These calculated values have been blurred a little, so none is exact

Formula	Symmetry	System	Theory	Binding energy (positive if they attract) (Mg_Hf(-2) + Cu_i(-1) → Mg_Hf–Cu_i(-3)) [eV]
monoclinic HfO2	P21/c	complex of a Mg_Hf substitution and a Cu atom at an interstitial site	approximate HSE06	0.44